Surrogate-model predictions (not simulated directly):

formula, space group, system, theory, remark, result
ScAuSn(110) covered by MgWO4(010), -, -, ML-r2SCAN+rVV10, this method failed a lab check, work of interfacial separation 1.0 J m⁻²
CuGe8Se8, "R3m, #160", (10-14) facet, ML-DFT (r2SCAN), -, workfunction 4.8 eV
TiTaNb2C2N2, "R-3m, #166", -, ML-DFT (r2SCAN), -, ΔHf -1.1 eV per atom
CrP2 contact on O-terminated diamond(110), -, -, ML-r2SCAN with HSE06 band edges, this method failed a lab check, Schottky barrier height for electrons 3.1 eV
TlCrGeSeS3, C2/c, -, ML-DFT (r2SCAN), -, estimated band gap 1.2 eV
CaMgBr4, "C2/m, #12", -, ML-r2SCAN+rVV10, -, estimated band gap 4.7 eV
Ag4Ga, "I4/m, #87", (121) facet, ML-DFT (r2SCAN), -, specific surface energy 0.8 J m⁻²
BaMnTaN3, Pna21, -, ML-DFT (r2SCAN), -, bulk modulus 87 GPa